Machine-learning estimates, not calculations

Task: estimate the ML-estimated HSE06 result for the Cu_Ga substitutional defect in the first coordination shell of the C_i defect in zinc-blende GaAs.
Answer: charge-neutral pair binding energy 1.54 eV

Task: estimate the ML-estimated HSE06 result for Sr substituting for Hf beside a Fe atom occupying a Hf site in o-HfO2 [Pca21].
Answer: complex binding energy with E_F at the host's own trapped hole's level -0.04 eV

Q: What does ML-predicted HSE06 give for a Fe interstitial paired with a K interstitial in beta-Ga2O3 [C2/m]?
A: The energy gain upon Fe_i(0) + K_i(+1) → Fe_i–K_i(+1) is 0.16 eV.

Q: What does ML-estimated r2SCAN give for Ru on interstitial sites, q = +1 in GaN [P63mc] (wurtzite)?
A: The migration barrier is 1.22 eV.